According to ML-r2SCAN+rVV10 with HSE06 band edges, single-layer Sb2Te3 in contact with PdBi2 (remark: this method failed a lab check) has an electron Schottky barrier of -0.26 eV.
At the ML-r2SCAN+rVV10 with HSE06 band edges level, single-layer PdSe2 in contact with Cu3Au(111) (remark: this method failed a lab check) shows an electron Schottky barrier of 0.86 eV.
According to ML-r2SCAN+rVV10 with HSE06 band edges, single-layer BiOBr in contact with V(110) (remark: this method failed a lab check) has an electron Schottky barrier of -0.59 eV.
At the ML-r2SCAN+rVV10 with HSE06 band edges level, single-layer BiOI in contact with TaC(100) (remark: this method failed a lab check) shows an electron Schottky barrier of -0.61 eV.
At the ML-r2SCAN+rVV10 with HSE06 band edges level, monolayer BiOBr on NbSe2 (remark: this method failed a lab check) shows an electron Schottky barrier of 0.87 eV.
According to ML-r2SCAN+rVV10 with HSE06 band edges, monolayer WSe2 on RuO2(110) (remark: this method failed a lab check) has an electron Schottky barrier of 1.63 eV.
According to ML-r2SCAN+rVV10 with HSE06 band edges, monolayer α-In2Se3 (octahedral In down) on Hf(0001) (remark: this method failed a lab check) has an electron Schottky barrier of 0.40 eV.
According to ML-r2SCAN+rVV10 with HSE06 band edges, single-layer ZrS3 in contact with VS2 (remark: this method failed a lab check) has an electron Schottky barrier of 0.95 eV.
At the ML-r2SCAN+rVV10 with HSE06 band edges level, single-layer α-In2Se3 (tetrahedral In down) in contact with VTe2 (remark: this method failed a lab check) shows an electron Schottky barrier of 0.87 eV.
According to ML-r2SCAN+rVV10 with HSE06 band edges, single-layer GeS in contact with WSi2(110) (remark: this method failed a lab check) has an electron Schottky barrier of 0.89 eV.
According to ML-r2SCAN+rVV10 with HSE06 band edges, single-layer PdS2 in contact with Co(0001) (remark: this method failed a lab check) has an electron Schottky barrier of 0.76 eV.
At the ML-r2SCAN+rVV10 with HSE06 band edges level, single-layer ZrSe2 in contact with Ir(111) (remark: this method failed a lab check) shows an electron Schottky barrier of 0.47 eV.